Surrogate-model predictions

SiC [P63mc], +1 state of the interstitial Bi atom, 4H / surrogate r2SCAN / energy barrier for diffusion (excluding formation): 2.79 eV